Estimates from a network trained on simulations for possibly hypothetical materials.

Within ML-r2SCAN+rVV10, a-Si28Te36Se36 (at.%) (remark: a learned potential made the glass) is found to have a mass density of 4.0 g/cm3.

Within ML-r2SCAN+rVV10, a-Ag9Te76S15 (at.%) (remark: a learned potential made the glass) is found to have a mass density of 5.7 g/cm3.